The following values are all machine-learning estimates of the named functional's results, rather than calculations or measurements. Some random noise has been added.

ML-predicted r2SCAN puts the segregation energy (best interface site versus semiconductor bulk, negative values favour pile-up) for one N atom in place of a host Ge atom at the plane of contact between Sn and Ge(001) (remark: an idealized interface) at -1.67 eV.
The ML-predicted r2SCAN functional places the dopant segregation energy (best interface site relative to the semiconductor interior, negative if the interface is preferred) for the O_i defect placed at the NiSi-on-Ge(001) interface (remark: an idealized interface) at -0.6 eV.
According to ML-predicted r2SCAN, the energy of segregation (dopant at the optimal interface site minus dopant in the semiconductor) for the In-on-Ge substitution at the interface of NiSi2 (fluorite type) on Ge(111) (remark: an idealized interface) equals about -0.65 eV.
For Be substituting for Ge and Mn at an interstitial site in adjacent positions in the SiGe lattice, ML-predicted HSE06 gives the neutral complex binding energy as 2.0 eV.
Question: For amorphous HfO2 on Si(001) with a single Nb interstitial at the interface (remark: an idealized interface; a learned potential made the glass), what is the dopant segregation energy in ML-predicted r2SCAN? Answer: 0.15 eV.
